Estimates, from a fitted model

For each compound: ML-estimated band gap E_g [electron volts]; ML-estimated energy of formation [eV/at.]
AgSbTeO (space group P4/nmm, no. 129), 0.65 -0.58
ZnS0.7Te0.3, 2.8 -0.9
Y0.26La0.74CrO4, 1.3 -2.8
Mg2Ga2O2Se3, 2.9 -1.7
Cs2KInCl6, 4.8 -2.0
Ta3Br8, 0.72 -1.0
ScNbSb2Ir0.8Pd1.2, 0.52 -0.79
FeSbBrO2, 2.2 -1.3